None of the values below was calculated or measured; each is a machine-learned estimate of what the named method would yield. Some random noise has been added.

What does ML-r2SCAN give for the best-site segregation energy (interface minus semiconductor interior) of a substitutional In atom at the interface between Pd and Si(110) (remark: an idealized interface)? -1.7 eV.
We report the ML-r2SCAN solute segregation energy (energy with the dopant at its preferred interface site less that with it in the semiconductor) for Mg on a host lattice site at the interface that SiGe(001) forms with CaGe (remark: an idealized interface) as about -1.5 eV.
For the best-site segregation energy for the Be_Si substitutional defect at the interface of Si(110) with an overlayer of Zr5Te4 (remark: an idealized interface), the ML-r2SCAN value is about -2.1 eV.
Question: For an interface between Cu and Si(110) containing an interstitial Pd atom (remark: an idealized interface), what is the segregation energy (energy change on moving the dopant from inside the semiconductor to its most stable interface site) in ML-r2SCAN? Answer: -1.27 eV.
The entry for substitutional Ga on the Si site at the junction of HfGe and Si(110) (remark: an idealized interface) records the ML-r2SCAN segregation energy (best interface site versus semiconductor bulk, negative values favour pile-up) as -0.8 eV.
In this work, the best-site segregation energy for Zn substituting for Si at the interface of PtSn on Si(111) (remark: an idealized interface) at the ML-r2SCAN level is -1.97 eV.
